Surrogate-model predictions

When trigonal MgBr2 (0001) with a face-centered cubic Al (110) overlayer is calculated with ML-predicted r²SCAN+rVV10 (remark: this method failed a lab check: work of separation), the work of separation is 0.24 J m-2.
When Ti (0001) on Hf-terminated HfB2 (0001) is calculated with ML-predicted r²SCAN+rVV10 (remark: this method has passed no lab check, and failed one on pairs that react), the work of separation is 4.48 J m-2.
We ran ML-predicted r²SCAN+rVV10 on hexagonal BaAg5 (10-10) with a tetragonal W2B (101) overlayer and found that its work of separation is 2.65 J m-2.
We ran ML-predicted r²SCAN+rVV10 on hexagonal Ta2AlC (0001) with a rutile-type IrO2 (100) overlayer and found that its work of separation is 5.62 J m-2.
We ran ML-predicted r²SCAN+rVV10 on InSe (0001) (P63/mmc) with a rhombohedral CaSnF6 (01-12) overlayer and found that its work of separation is 0.15 J m-2.
When orthorhombic FeB (110) with a tetragonal MnPd (110) overlayer is calculated with ML-predicted r²SCAN+rVV10, the work of separation is 3.3 J m-2.
When tetragonal CoSn2 (101) with a cubic YPt3 (100) overlayer is calculated with ML-predicted r²SCAN+rVV10, the work of separation is 3.18 J m-2.
When cubic ScAl3 (100) with a cubic LaTe (100) overlayer is calculated with ML-predicted r²SCAN+rVV10, the work of separation is 1.26 J m-2.
We ran ML-predicted r²SCAN+rVV10 on Fm-3m Rh(110) on Pnma SrRuO3(100) and found that its work of separation is 2.59 J m-2.
We ran ML-predicted r²SCAN+rVV10 on tetragonal PbClF (001) with a rhombohedral NiCl2 (0001) overlayer and found that its work of separation is 0.22 J m-2.
We ran ML-predicted r²SCAN+rVV10 on I4/mmm NbPd3(101) on I4/mmm Sr4As2O(001) (remark: this method failed a lab check: work of separation) and found that its work of separation is 1.66 J m-2.
When anosovite-type Ta3N5 (001) with a D03 LaMg3 (110) overlayer is calculated with ML-predicted r²SCAN+rVV10 (remark: this method failed a lab check: work of separation), the work of separation is 2.31 J m-2.
When Pm-3m ScAl3(111) on Pm-3m YAg(111) is calculated with ML-predicted r²SCAN+rVV10, the work of separation is 2.24 J m-2.
When α-CaF2 (110) with a MgCu2-type HfMo2 (110) overlayer is calculated with ML-predicted r²SCAN+rVV10 (remark: this method failed a lab check: work of separation), the work of separation is 1.25 J m-2.
We ran ML-predicted r²SCAN+rVV10 on monoclinic As2Te3 (100) with a tetragonal Mo5Si3 (101) overlayer (remark: this method failed a lab check: work of separation) and found that its work of separation is 2.3 J m-2.
When CsCl-type YAg (100) with a tetragonal Nb5Si3 (100) overlayer is calculated with ML-predicted r²SCAN+rVV10, the work of separation is 3.16 J m-2.
When cubic perovskite RbCaF3 (100) with an orthorhombic BaAu2P4 (001) overlayer is calculated with ML-predicted r²SCAN+rVV10, the work of separation is 0.48 J m-2.
When monoclinic Al2O3 (100) with a zinc-blende AgI (100) overlayer is calculated with ML-predicted r²SCAN+rVV10, the work of separation is 0.26 J m-2.
When Pnma IrSi(011) on P4/mmm FePt(101) is calculated with ML-predicted r²SCAN+rVV10, the work of separation is 3.04 J m-2.
When monoclinic MoO2 (10-1) with a cubic Yb (111) overlayer is calculated with ML-predicted r²SCAN+rVV10, the work of separation is 2.63 J m-2.
We ran ML-predicted r²SCAN+rVV10 on cubic CsCl (110) with a rhombohedral Ni3S2 (10-11) overlayer (remark: this method failed a lab check: work of separation) and found that its work of separation is 0.45 J m-2.
When cubic GaSb (110) with a rhombohedral Ni3Se2 (10-11) overlayer is calculated with ML-predicted r²SCAN+rVV10 (remark: this method failed a lab check: work of separation), the work of separation is 0.78 J m-2.
When eulytine-type Bi4Ge3O12 (110) with a Mn5Si3-type Ti5Si3 (10-10) overlayer is calculated with ML-predicted r²SCAN+rVV10 (remark: this method failed a lab check: work of separation), the work of separation is 3.36 J m-2.
We ran ML-predicted r²SCAN+rVV10 on rhombohedral YOF (0001) with a cubic LaCd (100) overlayer (remark: this method failed a lab check: work of separation) and found that its work of separation is 0.7 J m-2.